formula	space group	system	method	remark	result
orthorhombic Co1 In4 Y1	Cmcm	-	ML-r2SCAN	-	hydrostatic bulk modulus 74 GPa
Hf2PtPdCu2Zr2	P-4m2	-	ML-r2SCAN	-	lowest plasmon 14 eV
orthorhombic Ca1 Cl6 I4 Pb2 Pd1	Ccce	-	ML-r2SCAN+rVV10 shifted to the HSE06 gap	-	direct absorption at 589 nm 2 per μm
tetragonal Cu4 Ga6 Pd45 Y5	P4/mmm	-	ML-r2SCAN	-	lowest plasmon 10 eV
orthorhombic Co2 Sc6 Si1	Immm	-	ML-r2SCAN	-	reflectance (633 nm) 54 %
orthorhombic Ba1 Co2 Ga5	Immm	-	ML-r2SCAN	-	interband ε2 (0.5 eV) 50
tetragonal As1 Li7 N4	P42/nmc	-	ML-HSE06	-	predicted band gap with spin-orbit coupling 4.0 eV
hexagonal Mo1 S2 Se2 Sn1	P-6m2	-	ML-r2SCAN+rVV10	-	Poisson ratio 0.24
rhombohedral Ag3 Au3 Bi2 Ge2 Y8	R-3m	-	ML-r2SCAN+rVV10	-	mean sound speed 2.2 km/s
hexagonal Cu2 Fe3 Sr1	P6/mmm	-	ML-r2SCAN	-	Debye temperature 343 K
monoclinic Bi2 In3 Sr2	C2/m	-	ML-r2SCAN+rVV10	-	unscreened plasma energy of free electrons 3.7 eV
triclinic Cu1 Er1 O1 S1	P1	-	ML-HSE06	4f levels left out	predicted least direct gap with spin-orbit coupling 2.6 eV
rhombohedral Ag2 Cs1 F8 Rb5	R-3m	-	ML-r2SCAN	-	r2SCAN gap without the coupling 3.4 eV
HfTiScAs	P63mc	-	ML-r2SCAN	-	cohesive energy with spin-orbit coupling 5.1 eV/atom
monoclinic At2 K1 Nb1 O2	P21/c	at a temperature of 300 K	ML-r2SCAN	-	heat capacity weighted anharmonic linewidth percent of frequency 3.8
tetragonal Cu1 N3 Ti4	I4mm	-	ML-r2SCAN	-	density 5.6 g/cm³